Estimated by a model fitted to DFT

Ta4AlC3(0001) grown on MgPdF6(01-12); ML-estimated r²SCAN+rVV10 (remark: this method failed a lab check: work of separation); work of separation: 5.03 J/m²
platinum(111) grown on ErAuSn(110); ML-estimated r²SCAN+rVV10 (remark: this method failed a lab check: work of separation); work of separation: 3.7 J/m²
F-43m ZnTe(110) on P4mm BaTiO3(210); ML-estimated r²SCAN+rVV10; work of separation: 0.75 J/m²
cerium(001)/tungsten carbide-structured tantalum nitride (10−10); ML-estimated r²SCAN+rVV10 (remark: this method has passed no lab check, and failed one on pairs that react); work of separation: 2.99 J/m²